Properties predicted by machine learning for known or invented materials

[ML-r2SCAN] a-Ni0.73N0.17Mg0.1 (remark: a learned potential made the glass): formation energy = 0.0 eV/atom
[ML-HSE06] Cs2Ca4SiAs2 (space group P-3m1), P on Si's site (remark: further charges may be stable): transition level above valence band (0/-1) = 1.6 eV
[ML-r2SCAN] Cs3Ca3Ga2 (space group Pmmn): resistivity at 300 K = 108 μΩ cm
[an ML model of the study of adsorption in HSE06+D4 (starting from r2SCAN's structures)] Sr2Al2O5(110) surface (space group #64): adsorption energy of CO by HSE06+D4 = -0.7 eV
[ML-r2SCAN] HfSiO4–MoGa interface, with 7 interfacial O atoms per nm² (remark: a learned potential made the glass; this method failed a lab check): effective work function = 4.9 eV
[ML-r2SCAN+rVV10 with HSE06 band edges] Cs2PtC2 (10-10) [P-3m1]/Si3N4 (0001) [P6_3/m] heterojunction: valence offset (film less substrate) = 1.1 eV
[ML-r2SCAN+rVV10] a-Ta0.37Hf0.3Zr0.26Ge0.07O2.19 (remark: a learned potential made the glass): density = 7.5 g/cm³
[ML-r2SCAN+rVV10] BaTiS3 (space group #62): energy of formation = -2.0 eV per atom